Approximate values: calculated results with some random noise added.

The entry for a nearest-neighbor O_N–B_Si pair in beta-trisilicon tetranitride records the approximate r²SCAN lowest energy found at a separation of 3.91 Å relative to the nearest-neighbor pair (charge state 0) as about 1.33 eV.
[approximate r²SCAN] The E_b (energy cost of separating the pair) for Al_Si⁻¹ + P_Si⁺¹ ⇌ (Al_Si–P_Si)⁰ for a nearest-neighbor P_Si–Al_Si pair in zircon-type ZrSiO4 is -0.26 eV.
For a nearest-neighbor Ge_Ga–Cd_Ga pair in gallium(III) nitride (GaN), the E_b (energy cost of separating the pair) for neutral pair from neutral constituents expected from approximate HSE06 is 3.09 eV.
Estimated E_b (energy cost of separating the pair) for E_F at midgap for a nearest-neighbor V_O–Ca_Hf pair in baddeleyite-type hafnium dioxide (approximate HSE06): 1.64 eV.
As for vacancy-mediated W diffusion on the Ta sublattice in rocksalt tantalum monocarbide, the highest transition state energy for dopant hopping with approximate r²SCAN comes out at about 4.9 eV.
Property: E_b (energy cost of separating the pair) for neutral pair from neutral constituents; system: a nearest-neighbor H_i–Sn_Hf pair in monoclinic hafnium dioxide (P2_1/c); approximate HSE06 value: about 1.22 eV.
Result for the 2D heterostructure LaOCl/MoSe2, approximate r2SCAN+rVV10 with HSE06 band edges level, conduction-band edge of LaOCl above that of MoSe2: 1.35 eV.
Density functional theory with approximate r²SCAN puts the E_bind of the vacancy-impurity complex (attractive if > 0) for vacancy-mediated Al diffusion on the Mo sublattice in molybdenum (Mo) at about 0.17 eV.
Estimated activation barrier for 3D migration (upper bound) for Zr diffusing interstitially in ordered crystalline indium gallium zinc oxide (q=+4) (remark: In r2SCAN a form with the displaced host atom further from the guest, or the host further rearranged, lies up to 0.9 eV below the lowest compact form) (approximate r²SCAN): about 2.28 eV.
In approximate r2SCAN+rVV10 with HSE06 band edges, the valence-band edge of MoTe2 above that of WTeSe associated with WTeSe on MoTe2 (remark: this method failed a lab check: barrier for holes) is -0.18 eV.
For a system consisting of Sn for Si in plane 1 (site 1, with 3 Ti and 3 Si as neighbours) at a contact of amorphous Ti0.50Si0.50 on Si, sample 11, the approximate r2SCAN (Ansatz, unrelaxed, k points: 4, spin orbit: False) ΔSBH for electrons is 0.04 eV.
Property: E_b (energy cost of separating the pair) for S_N⁺¹ + V_N⁺³ ⇌ (S_N–V_N)⁺⁴; system: a nearest-neighbor V_N–S_N pair in aluminium nitride (AlN) (remark: S_N–v_N(+4) may not be converged); approximate r²SCAN value: -1.4 eV.
The approximate HSE06 prediction for the E_b (energy cost of separating the pair) for Ca_Zr⁻² + V_O⁺² ⇌ (Ca_Zr–V_O)⁰ of a nearest-neighbor V_O–Ca_Zr pair in baddeleyite (zirconium oxide) is 1.3 eV.
Within the approximate PBE0 approximation, the (-1/-3) level relative to the valence band maximum for a nearest-neighbor Y_Zr–Mg_Hf pair in monoclinic ordered Hf0.5Zr0.5O2 (Pc, ordered alloy) takes the value 1.4 eV.
